# Machine-learning estimates for real and hypothetical materials

* TiPt(SnO$_{4}$)$_{2}$ in C2/m: ML-r2SCAN and HSE06 ε$_{∞}$ 5.07
* NbPtBe in Pnma, migration of the beryllium interstitial, path: the easiest: ML-r2SCAN on a learned potential's paths migration barrier 0.77 eV
* Pb(100)–single-layer ZrS$_{3}$ interface: ML-r2SCAN+rVV10 with HSE06 band edges (remark: this method failed a lab check) electron Schottky barrier 0.08 eV
* LiAsSe2 in R-3m, (10-17) surface: ML-r2SCAN meta-GGA E$_{surf}$ 0.25 J/m2
* RaBr2·H2O in Pnma: ML-HSE06 hybrid DFT ε$_{∞}$ 3.05
* SrMgNb2CoO8 in P3: ML-r2SCAN+U G 57 GPa
* AlAs/AlP0.625Sb0.375 on GaAs(001): ML-HSE06+SOC (remark: this method failed a lab check) conduction band discontinuity ΔE$_{c}$ (positive if higher in AlP$_{0.625}$Sb$_{0.375}$) -0.11 eV
* Ca2NbN3 in Cc, interstitial Nb: ML-r2SCAN with HSE06 band edges (remark: further charges may be stable) charge-state transition level (−/0) referenced to the VBM 2.49 eV
* (10-11) Ce$_{2}$Cr$_{12}$HgS$_{17}$ surface in R-3: ML-RPBE RPBE-calculated oxygen adsorption energy ΔE_O* -0.28 eV
* ScMgGaGe$_{2}$ in Cmmm: ML-r2SCAN meta-GGA heat of formation -0.36 eV per atom
* NiSi$_{2}$ on an AlGaAs$_{2}$(001) substrate: ML-r2SCAN meta-GGA areal energy density of the interface 0.86 J/m2
* PdBi$_{2}$–single-layer PtTe$_{2}$ interface: ML-r2SCAN+rVV10 rigid work of separation 0.46 J/m2
* Mn in Mo at 650 K: ML-r2SCAN meta-GGA grain boundary segregation free energy -0.39 eV
* Ba$_{0.5}$Pb$_{0.5}$Sn$_{0.75}$Ti$_{0.25}$O$_{3}$/K$_{x}$Na$_{1-x}$NbO$_{3}$ (x = 0.5) heterostructure, (001) orientation, at the in-plane lattice constant of BiScO$_{3}$: an ML model of a dielectric-dependent hybrid+SOC (remark: this method failed a lab check) valence band discontinuity ΔE$_{v}$ (positive if higher in Ba$_{0.5}$Pb$_{0.5}$Sn$_{0.75}$Ti$_{0.25}$O$_{3}$) 0.10 eV
* ordered MgTe$_{0.0625}$S$_{0.9375}$ in I-43m, N$_\text{S}$ center: ML-r2SCAN+rVV10 with HSE06 band edges (remark: further charges may be stable) charge-state transition level (0/+) referenced to the VBM 0.50 eV
* melt-quenched amorphous 79.1SiO$_{2}$–9P$_{2}$O$_{5}$–7.9CaO–4La$_{2}$O$_{3}$ (mol%): ML-r2SCAN+rVV10 (remark: a learned potential made the glass) E$_{form}$ -2.95 eV per atom
* ScAg3Ir3Os6O21 in P4/m: ML-r2SCAN meta-GGA predicted energy gap 0.00 eV
* Mg$_{2}$MnGeTeS$_{3}$ in Cm: ML-r2SCAN meta-GGA ε(0) 9.8
* (123) Fe$_{5}$Pt$_{6}$Si surface in Immm: ML-r2SCAN meta-GGA E$_{surf}$ 1.77 J/m2
* AlTlAs$_{4}$ in C2/m: ML-r2SCAN+rVV10 heat of formation -0.12 eV per atom
* (100) BiVO$_{4}$ surface in I4$_{1}$/amd: ML-r2SCAN meta-GGA IP 7.64 eV
* Sn(101)–single-layer arsenene interface: ML-r2SCAN+rVV10 rigid work of separation 0.39 J/m2
* Ge channel with an amorphous Sc$_{0.9}$Sr$_{0.1}$O$_{1.45}$ dielectric: ML-r2SCAN with hybrid band edges (remark: a learned potential made the glass; this method failed a lab check) conduction band discontinuity ΔE$_{c}$ (positive if higher in Sc$_{0.9}$Sr$_{0.1}$O$_{1.45}$) 2.68 eV
* β-W, dilute Al impurity: ML-r2SCAN meta-GGA solution energy referenced to the solute's elemental chemical potential 0.01 eV